Machine-learning estimates, not calculations

Formula	Method	Remark	Work of separation [J/m2]
tetragonal Zr5Te4(110)/α-Bi2Ti4O11(100)	surrogate r2SCAN+rVV10	this method failed a lab check: work of separation	0.7
BeAl2O4(100) with a Sc(0001) overlayer	surrogate r2SCAN+rVV10	this method failed a lab check: a work of adhesion's change between two substrates	2.63
cubic LaZn(100)/tetragonal Nb5Ge3(211)	surrogate r2SCAN+rVV10	-	3.09
cubic Sc3InN(111)/cubic Na2Se(111)	surrogate r2SCAN+rVV10	this method failed a lab check: work of separation	0.86
MoO2(010) with a Sc(0001) overlayer	surrogate r2SCAN+rVV10	this method has passed no lab check, and failed one on pairs that react	4.09
tetragonal PrOI(001)/hexagonal SrIn2P2(0001)	surrogate r2SCAN+rVV10	-	0.32
orthorhombic NiSi(111)/cubic RbHgF3(110)	surrogate r2SCAN+rVV10	this method failed a lab check: work of separation	2.08
hexagonal Ti2GaC(0001)/B1 CdO(100)	surrogate r2SCAN+rVV10	this method failed a lab check: work of separation	5.2
tetragonal InGaSb2(100) [zincblende (110)]/tetragonal HgCdTe2(001) [zincblende (100)]	surrogate r2SCAN+rVV10	-	0.36
CaWO4(112) with a Ce(111) overlayer	surrogate r2SCAN+rVV10	this method failed a lab check: a work of adhesion's change between two substrates	1.4
monoclinic TaTe2(20-1)/hexagonal Ru7B3(0001)	surrogate r2SCAN+rVV10	-	2.41
Pm-3m HoRh(111) on P63/mmc MnTe(0001)	surrogate r2SCAN+rVV10	this method failed a lab check: work of separation	1.94
cubic YMg(110)/cubic TmMg(100)	surrogate r2SCAN+rVV10	-	1.98
Fm-3m TiN(100) on P-43m Cu3NbS4(100)	surrogate r2SCAN+rVV10	this method failed a lab check: work of separation	0.95
Fm-3m CaF2(110) on Pm-3m SrMnO3(110)	surrogate r2SCAN+rVV10	-	0.98
cubic CsAu(110)/trigonal SrMg2Bi2(0001)	surrogate r2SCAN+rVV10	-	0.66
P42/mnm MoO2(100) on P21/m TaSe3(001)	surrogate r2SCAN+rVV10	-	0.29
cubic MgAg(110)/α-Co2Si(100)	surrogate r2SCAN+rVV10	-	2.7
P-6m2 ZrTe(10-11) on P63/mmc Tb(0001)	surrogate r2SCAN+rVV10	-	2.36
hexagonal Ta2AlC(0001)/orthorhombic VB(010)	surrogate r2SCAN+rVV10	-	6.22
Ca-ended CaSnO3(010) with a Ni(001) overlayer	surrogate r2SCAN+rVV10	this method failed a lab check: a work of adhesion's change between two substrates	1.37
cubic TiRu(110)/rhombohedral KPrS2(10-14)	surrogate r2SCAN+rVV10	this method failed a lab check: work of separation	1.58
hexagonal Mg(10-10)/D0a Cu3Al(100)	surrogate r2SCAN+rVV10	-	2.03
cubic NbO(100)/cubic CoCr2O4(100)	surrogate r2SCAN+rVV10	this method failed a lab check: work of separation	3.5
N-ended ε-TaN-structured TaN(11−21) with a V(110) overlayer	surrogate r2SCAN+rVV10	this method has passed no lab check, and failed one on pairs that react	4.8
cubic RbAu(100)/monoclinic Al2O3(100)	surrogate r2SCAN+rVV10	-	0.44
P-3m1 ZrTe2(0001) on R3c Ag3AsS3(11-20)	surrogate r2SCAN+rVV10	this method failed a lab check: work of separation	0.35
Pm-3n V3Si(110) on P-4m2 InGaSb2(001) [zincblende (100)]	surrogate r2SCAN+rVV10	this method failed a lab check: work of separation	2.95
γ-Ni(100)/rhombohedral B6As(10-11)	surrogate r2SCAN+rVV10	this method failed a lab check: work of separation	3.43
orthorhombic IrSi(011)/tetragonal Y2BiO2(001)	surrogate r2SCAN+rVV10	-	2.83
full-Heusler Co2FeSi(111)/rhombohedral NaN3(11-20)	surrogate r2SCAN+rVV10	this method failed a lab check: work of separation	0.6
Pnnm NiSb2(010) on Pm-3m Fe4N(100)	surrogate r2SCAN+rVV10	-	2.64